crystal, space group, theory, remark, top optical phonon [cm⁻¹]
orthorhombic SnI2, "Pnma, No. 62", ML-r2SCAN+rVV10, without LO-TO splitting, 140
Na3NiF6, P21/c, ML-r2SCAN+U, without LO-TO splitting, 552
Li3CuAl2O4F2, R-3m, ML-DFT-r2SCAN, without LO-TO splitting, 759
trigonal CaAs2O6, "P-31m, No. 162", ML-DFT-r2SCAN, without LO-TO splitting, 743
Y2MoO6, C2/c, ML-r2SCAN+U, without LO-TO splitting, 884
SrLa9Bi3P3O12, P21/c, ML-DFT-r2SCAN, without LO-TO splitting, 590
orthorhombic MnV2Ni16SnHg2O26, "Cmmm, No. 65", ML-r2SCAN+U, without LO-TO splitting, 691
monoclinic KH7C3O3, "C2/m, No. 12", ML-DFT-r2SCAN, without LO-TO splitting, 3199
monoclinic CuInGeSe4, "P2/m, No. 10", ML-r2SCAN+rVV10, without LO-TO splitting, 274
monoclinic Li6Ac4Y6B2O21, "P21/c, No. 14", ML-DFT-r2SCAN, without LO-TO splitting, 1035
La2W3O12, C2/c, ML-DFT-r2SCAN, without LO-TO splitting, 965
tetragonal MnTlAs, "P4/nmm, No. 129", ML-DFT-r2SCAN, without LO-TO splitting, 225
Ba2Tl3VS6, C2/c, ML-DFT-r2SCAN, without LO-TO splitting, 445
orthorhombic SrYGa3O7, "Cmm2, No. 35", ML-DFT-r2SCAN, without LO-TO splitting, 806
monoclinic TlPa(BO3)2, "C2/c, No. 15", ML-DFT-r2SCAN, without LO-TO splitting, 1322
monoclinic Li2P2Se6, "C2/m, No. 12", ML-HSE06+D3, without LO-TO splitting, 518